Surrogate-model predictions

Im-3m W(110) on I41/amd Mg2NF(001) by estimated r2SCAN+rVV10 (remark: this method failed a lab check: work of separation) => ideal work of separation (W$_{sep}$) 1.52 J/m²
orthorhombic Ca$_2$Ge(001) on rhombohedral KLaO$_2$(10$\bar{1}$4) by estimated r2SCAN+rVV10 => ideal work of separation (W$_{sep}$) 0.67 J/m²